Rough figures, taken from calculations and perturbed at random

According to approximate HSE06 hybrid DFT, the Ti–Si complex (Ti_Hf–Si_Hf) in o-HfO2 (space group Pca21) has a pairing energy (Si_Hf^0 + Ti_Hf^1- ⇌ (Si_Hf–Ti_Hf)^1-, energy released on pairing) of 0.16 eV.
According to approximate HSE06 hybrid DFT, P on Ge's site next to P on Ge's site in diamond-cubic Ge (space group Fd-3m) has a pairing energy (P_Ge^1+ + P_Ge^1+ ⇌ (P_Ge–P_Ge)^2+, energy released on pairing) of -0.76 eV.
According to approximate HSE06 hybrid DFT, the Si–Sn complex (Si_i–Sn_Si) in c-Si has a pairing energy (Sn_Si^0 + Si_i^1- ⇌ (Sn_Si–Si_i)^1-, energy released on pairing) of 0.2 eV.
At the approximate HSE06 hybrid DFT level, the Zr–Ga complex (Zr_Al–Ga_Al) in 2H-AlN shows a pairing energy (Ga_Al^0 + Zr_Al^1+ ⇌ (Ga_Al–Zr_Al)^1+, energy released on pairing) of 0.2 eV.